Estimated by a model fitted to DFT

CdSe(100) (F$\bar{4}$3m) covered by In$_{2}$Si$_{2}$O$_{7}$(110) (C2/m) by ML-estimated r2SCAN+rVV10 -> work of separation 0.64 J/m²
Pb(111) deposited on diamond-structured C(001) by ML-estimated r2SCAN+rVV10 (remark: this method failed its lab check) -> work of separation 1.35 J/m²
TiSi$_{2}$(111) (Fddd) covered by ScS(100) (Fm$\bar{3}$m) by ML-estimated r2SCAN+rVV10 -> work of separation 1.1 J/m²
ScB$_{2}$(0001) (P6/mmm) covered by Zr$_{5}$Al$_{3}$C(0001) (P6$_{3}$/mcm) by ML-estimated r2SCAN+rVV10 -> work of separation 5.96 J/m²
P63/mmc Ti2AlN(0001) on P21/m TaSe3(10-1) by ML-estimated r2SCAN+rVV10 -> work of separation 2.62 J/m²
AgInO$_{2}$(01$\bar{1}$2) (R$\bar{3}$m) covered by Hf$_{2}$Ge(101) (I4/mcm) by ML-estimated r2SCAN+rVV10 (remark: this method failed a lab check: work of separation) -> work of separation 2.25 J/m²
ZrO$_{2}$(111) (Fm$\bar{3}$m) covered by CuAl$_{2}$(110) (I4/mcm) by ML-estimated r2SCAN+rVV10 (remark: this method failed a lab check: work of separation) -> work of separation 1.05 J/m²
BaTiSi$_{3}$O$_{9}$(0001) (P$\bar{6}$c2) covered by Ca$_{3}$SiO(110) (Pnma) by ML-estimated r2SCAN+rVV10 -> work of separation 1.65 J/m²
MgPSe$_{3}$(0001) (R$\bar{3}$) covered by 4H SiC(0001)B by ML-estimated r2SCAN+rVV10 -> work of separation 0.56 J/m²
Sn(100) on Ti-ended Ti3AlC2(0001) (312 MAX structure) by ML-estimated r2SCAN+rVV10 (remark: this method has passed no lab check, and failed one on pairs that react) -> work of separation 3.28 J/m²
Ta(110) (Im$\bar{3}$m) covered by Ti$_{5}$Se$_{4}$(110) (I4/m) by ML-estimated r2SCAN+rVV10 -> work of separation 2.39 J/m²
Mg$_{2}$PN$_{3}$(100) (Cmc2$_{1}$) covered by WN(10$\bar{1}$2) (P$\bar{6}$m2) by ML-estimated r2SCAN+rVV10 (remark: this method failed a lab check: work of separation) -> work of separation 2.58 J/m²
ZnGeAs$_{2}$(110) (I$\bar{4}$2d) covered by Mo$_{3}$Al$_{2}$C(110) (P4$_{1}$32) by ML-estimated r2SCAN+rVV10 (remark: this method failed a lab check: work of separation) -> work of separation 2.17 J/m²
P63/mmc MoS2(0001) on Pnma LaInO3(100) by ML-estimated r2SCAN+rVV10 -> work of separation 0.46 J/m²
Pm-3m TmIn3(110) on Fm-3m SnF3(100) by ML-estimated r2SCAN+rVV10 (remark: this method failed a lab check: work of separation) -> work of separation 1.9 J/m²
Cu(001) deposited on V-terminated V$_{3}$Si(001) by ML-estimated r2SCAN+rVV10 (remark: this method has passed no lab check, and failed one on pairs that react) -> work of separation 3.73 J/m²
Pm-3m TmMg(100) on I4/m Zr5Te4(100) by ML-estimated r2SCAN+rVV10 -> work of separation 1.63 J/m²
Pnma Nb2C(201) on C2/m TaSb2(10-1) by ML-estimated r2SCAN+rVV10 -> work of separation 2.21 J/m²
Ag(111) (Fm$\bar{3}$m) covered by Pt(110) (Fm$\bar{3}$m) by ML-estimated r2SCAN+rVV10 -> work of separation 2.93 J/m²
BaMg$_{2}$As$_{2}$(10$\bar{1}$1) (P$\bar{3}$m1) covered by Sr$_{3}$P$_{2}$O$_{8}$(01$\bar{1}$2) (R$\bar{3}$m) by ML-estimated r2SCAN+rVV10 -> work of separation 0.81 J/m²
Mg(0001) on LiCl(110) (rock salt structure) by ML-estimated r2SCAN+rVV10 (remark: this method failed a lab check: a work of adhesion's change between two substrates) -> work of separation 0.3 J/m²
YCuS$_{2}$(100) (Pnma) covered by TiAl$_{3}$(001) (I4/mmm) by ML-estimated r2SCAN+rVV10 (remark: this method failed a lab check: work of separation) -> work of separation 1.33 J/m²
HfMo$_{2}$(110) (Fd$\bar{3}$m) covered by ScB$_{12}$(100) (Fm$\bar{3}$m) by ML-estimated r2SCAN+rVV10 -> work of separation 5.42 J/m²
AlAs(111)A (F$\bar{4}$3m) covered by WS$_{2}$(0001) (P6$_{3}$/mmc) by ML-estimated r2SCAN+rVV10 -> work of separation 0.35 J/m²